These calculated values have been blurred a little, so none is exact.

The predicted impurity segregation energy (interface minus bulk AlAs) for substitutional Cd on the Al or Ga site at the AlAs/GaAs(001) heterointerface (incorporated dose: 1.56x10^14 at/cm2), using approximate r2SCAN meta-GGA, is -0.12 eV.
For monoclinic ZrSe₃ (001) grown on cubic InSb (110), approximate r²SCAN+rVV10 with HSE06 band edges gives the conduction band offset of the film with respect to the substrate as about 0.55 eV.
Entry for Tl in place of Ge or Si at the interface of Ge on Si(111) (1.95×10¹⁴ per cm²): approximate r2SCAN meta-GGA E_seg (from bulk Ge) = 0.01 eV.
This section concerns a Σ = 5 (210) coincidence-site-lattice boundary in Cu with O occupying interstitial void 2 in a 2-fold cell, whose average segregation energy per defect in approximate r²SCAN (VASP, on a learned potential's structure, cutoff ev: 450, mesh ang: 32) is about -0.77 eV.
In approximate r²SCAN+rVV10 with HSE06 band edges, the valence band offset of the bottom layer with respect to the top layer associated with monolayer ZrSeS stacked on monolayer MoTeSe (remark: this method failed a lab check: barrier for holes) is 0.65 eV.
Property: n-type barrier height; system: HfC on F-terminated diamond(110) (remark: this method failed its lab check); approximate r²SCAN with HSE06 band edges value: 0.5 eV.
The association energy for B_Si (q = -1) + Ga_Si (q = -1) ⇌ (B_Si-Ga_Si) (q = -2) (> 0 is attractive) obtained with approximate r2SCAN meta-GGA for Ga_Si–B_Si in alpha-quartz O₂Si (P3₂21) is -1.0 eV.
Modelling Si_N–Mg_Si in beta-N₄Si₃ with approximate HSE06 hybrid DFT, one finds that the association energy for Mg_Si (q = -2) + Si_N (q = +1) ⇌ (Mg_Si-Si_N) (q = -1) (> 0 is attractive) is 0.36 eV.
For Si0.84375Ge0.09375Sn0.0625/Si on Si0.75Ge0.25(110), approximate HSE06 + SOC gives the conduction band offset of the second layer with respect to the first layer as -0.04 eV.
For N migration by the vacancy mechanism in La2O3 (P-3m1, hexagonal, on O's site, paired with a vacancy of O, charge +1), the highest saddle-point energy for solute jumps expected from approximate r2SCAN meta-GGA is about 0.37 eV.
The approximate HSE06 hybrid DFT number for the metastable donor ionization energy (+/0) of Sr_Zr–Nb_Zr in baddeleyite (O₂Zr) (remark: the host may rearrange around Nb_Zr–Sr_Zr(+1)) is about 3.8 eV.
For reference, the approximate r2SCAN meta-GGA metastable (+/0) thermodynamic transition level above the valence band edge for Hᵢ–V_Ti in antiferrodistortive O₃SrTi (remark: sensitive to the host's soft mode; the perfect host can distort, which the reference lacks; the host may rearrange around v_Ti–H_i(+1); the host may rearrange around v_Ti–H_i(0)) is 0.89 eV.
According to approximate HSE06 hybrid DFT, the metastable (4−/5−) thermodynamic transition level below the conduction band edge for C on Si's site next to P on Si's site in beta-Si3N4 (P63/m) (remark: C_Si–P_Si(-5) can rearrange into a lower defect; C_Si–P_Si(-5) has rearranged away from the named sites; the host may rearrange around C_Si–P_Si(-5); C_Si–P_Si(-5) may not be converged; some electrons of C_Si–P_Si(-5) may be the host's own) equals about 1.34 eV.
The short answer is that the approximate HSE06 hybrid DFT (+/0) thermodynamic transition level above the valence band edge for the N_Si defect in Si is about 0.4 eV.
For the interfacial work of separation of the cubic NiMnSb (111)/orthorhombic ZrTe₅ (010) interface, approximate r²SCAN+rVV10 yields about 1.8 J/m^2.
